Q: What does ML-r2SCAN+U and HSE06 give for tetragonal PdNi2F6 [P42/mnm]?
A: The εs is 5.23.

Q: What does ML-DFT-r2SCAN give for monoclinic germanium difluoride [C2/c]?
A: The εs is 15.9.

Q: What does ML-DFT-r2SCAN give for monoclinic Li3La6Cr2Sb3Rh6O30 [P21/c]?
A: The εs is 19.5.

Task: estimate the ML-r2SCAN and r2SCAN+rVV10 result for orthorhombic HfMgSe3 [Fddd].
Answer: εs 22.3

Q: What does ML-r2SCAN and r2SCAN+rVV10 give for monoclinic Zn3SiGe2Se6S3 [P21/c]?
A: The εs is 8.5.

Task: estimate the ML-r2SCAN, with HSE06's ε∞ result for tetragonal BaMn9P8RhO32 [P42/mmc].
Answer: εs 9.3

Task: estimate the ML-DFT-r2SCAN result for tetragonal calcium magnesium nitride [I4/mcm].
Answer: εs 18.5

Q: What does ML-r2SCAN and r2SCAN+rVV10 give for triclinic GeSO4 [P-1]?
A: The εs is 11.6.

Q: What does ML-r2SCANh give for tetragonal Al2AgNaO4 [I-4]?
A: The εs is 6.8.

Task: estimate the ML-DFT-r2SCAN result for triclinic MoTa2O8 [P1].
Answer: εs 24.7

Q: What does ML-DFT-r2SCAN give for Zn2GeO3 [Fm-3c]?
A: The εs is 11.5.

Task: estimate the ML-DFT-r2SCAN result for tetragonal BaSr2Ge2O7 [P-421m].
Answer: εs 10.5